Ba(YF4)2 in C2/m by ML-r²SCAN → mean linear thermal expansion at 300 K 16.3 ppm/K